Estimates for ideal, clean interfaces

According to ML-predicted r2SCAN+rVV10, YB2(10-11) (P6/mmm)/BaAgSb(0001) (P6_3/mmc) (remark: this method failed a lab check: work of separation) has a work of separation of 0.7 J/m^2. According to ML-predicted r2SCAN+rVV10, P4/mmm Sr2Nb5O9(001) on P-6m2 WC(10-10) has a work of separation of 3.1 J/m^2. At the ML-predicted r2SCAN+rVV10 level, Co2Si(101) (Pnma)/Nb5B6(010) (Cmmm) shows a work of separation of 5.2 J/m^2. According to ML-predicted r2SCAN+rVV10, In(001) (I4/mmm)/Ti3O(10-10) (P-31c) has a work of separation of 2.5 J/m^2. According to ML-predicted r2SCAN+rVV10, Pm-3n V3Ge(100) on Fm-3m YSe(100) has a work of separation of 1.8 J/m^2. At the ML-predicted r2SCAN+rVV10 level, 4H SiC(10-10)/FeAs2(010) (Pnnm) shows a work of separation of 2.4 J/m^2. According to ML-predicted r2SCAN+rVV10, NbTe2(20-1) (C2/m)/Ba3MgNb2O9(0001) (P-3m1) (remark: this method failed a lab check: work of separation) has a work of separation of 0.6 J/m^2.